Surrogate-model predictions

Formula  Symmetry  Case  Method  Result
zinc-blende ZnS  F-43m  Be on Zn's site next to a vacancy of S  surrogate HSE06  pairing energy (positive means attraction) for (Be<sub>Zn</sub>-V<sub>S</sub>) (q = -1) from Be<sub>Zn</sub> (q = 0) + V<sub>S</sub> (q = -1) 0.16 eV
ZB indium(III) phosphide  -  Li interstitial next to a P vacancy  ML-predicted HSE06  pairing energy (positive means attraction) for Fermi energy at the conduction band edge 0.66 eV